# Properties predicted by machine learning for known or invented materials (not first-principles results)

ML-r²SCAN run on ZnSbS in P213 finished: electron-phonon resistivity at 300 K = 75 uOhm cm
ML-r²SCAN+U and HSE06 run on Mn2TiO4 in Pnma finished: low-frequency dielectric constant = 12
ML-HSE run on Rb3MgH5 in I4/mcm finished: electronic part of the relative permittivity (ε_el) = 2.7
ML-r²SCAN with HSE06's shift run on amorphous Ge55S22Sb6Se17 (remark: a learned potential made the glass; this method failed a lab check) finished: estimated band gap energy by the Tauc method = 0.6 eV
ML-HSE06 + spin-orbit coupling run on InAs/GaSb0.4375As0.5625 heterojunction, strained to GaAs0.3125P0.6875 (001) (remark: this method failed a lab check) finished: CBO (GaAs0.5625Sb0.4375 relative to InAs) = 0.7 eV
ML-r²SCAN+rVV10 with HSE06 band edges run on AgMg(110) on SiC(110) (zinc blende structure) finished: E_c − E_F at the interface = 0.7 eV
ML-r²SCAN, quasi-harmonic to first order run on SrCo2F8 in I422 finished: average linear CTE at 300 K (r2SCAN) = 19 ppm/K
ML-r²SCAN run on ZnPdO2 in P4_2/mmc finished: K_0 = 163 GPa
ML-r²SCAN+rVV10 run on Td-WTe2/single-layer HfS2 finished: unrelaxed interfacial cleavage energy = 0.3 J/m²
ML-r²SCAN+rVV10 run on Fr2CaS2 in Ibam finished: m_h* = 2.1 m_e
ML-r²SCAN with HSE06 band edges run on scheelite-type HoVO4, vanadium on the Ho site (remark: further charges may be stable; 4f levels left out) finished: (0/-) acceptor level above the valence band = 3.4 eV
ML-r²SCAN run on ZnSe(001) contacted by Er5Si3 finished: interface energy per unit area = -1.3 J/m²
ML-HSE06 + spin-orbit coupling run on Ge0.96875Si0.03125/AlP heterojunction, strained to Al0.5Ga0.5P (110) (remark: this method failed a lab check) finished: VBO (Si0.03125Ge0.96875 relative to AlP) = 2.0 eV
ML-r²SCAN run on Y2AlSi in Pmc2_1, (010) surface finished: WF = 2.5 eV
ML-r²SCAN+rVV10 with HSE06 band edges run on monolayer PdS2 on TiN(100) (remark: this method failed a lab check) finished: E_c − E_F at the interface = 0.6 eV
ML-r²SCAN+rVV10 with HSE06 band edges run on Ge3TeSe2 in P3m1, As on Se's site (remark: further charges may be stable) finished: (0/-) acceptor level above the valence band = 0.0 eV
ML-HSE06+D3 run on Al3Zn3Ga3Te4Se8 in P2_1/c finished: estimated E_gap = 2.4 eV
ML-r²SCAN run on CaLaZn2Au3Te2 in P4/nmm finished: shear modulus of elasticity = 19 GPa
ML-r²SCAN+rVV10 run on CsErZnS3 in Cmcm finished: conduction-band effective mass = 0.6 m_e
ML-r²SCAN+rVV10 run on SiOTe in P2_1, (101) surface finished: ionization potential = 5.5 eV
ML-r²SCAN+rVV10 with HSE06 band edges run on I41md TaAs(001) on P212121 BaGeO3(001) (remark: this method failed a lab check) finished: E_c − E_F at the interface = 0.3 eV
ML-r²SCAN run on SnB2O3F2 in P31m, at 300 K finished: κ_lat without phonon-isotope scattering = 11 W/(m K)
ML-r²SCAN+U run on TlNaUBr6 in P-31c finished: formation energy per atom = -1.5 eV/atom
ML-r²SCAN run on Cs3Ag2OsPtO8 in Cm, (20-1) surface finished: ionization potential = 3.4 eV
ML-r²SCAN run on 3C-SiC(001) contacted by ScP finished: interface energy per unit area = 2.3 J/m²
ML-r²SCAN with HSE06's shift run on amorphous BaSiMgLaOxNy (Ba:Si:Mg:La = 50:35:12:3, O:N = 83:17) (remark: a learned potential made the glass; this method failed a lab check) finished: estimated band gap energy by the Tauc method = 4.0 eV
ML-r²SCAN run on Y4Ge3 in I-43d finished: formation energy per atom = -1.0 eV/atom
ML-HSE06 + spin-orbit coupling run on Ge0.96875Si0.03125/Ge0.25Si0.75 heterojunction, strained to Ge (110) (remark: this method failed a lab check) finished: VBO (Si0.03125Ge0.96875 relative to Si0.75Ge0.25) = 0.4 eV
ML-r²SCAN run on Sc8P3NSe3 in R-3m finished: shear modulus of elasticity = 63 GPa
ML-HSE run on C6H8GeO4 in P2/c finished: estimated E_gap = 5.6 eV
ML-r²SCAN run on Ti in P63/mmc, dilute Sn solute finished: enthalpy of solution from the pure element = -1.1 eV
ML-RPBE run on Sc2Ru3Si in P63/mmc, (0001) surface finished: RPBE-calculated adsorption energy E_ads for OH = -1.0 eV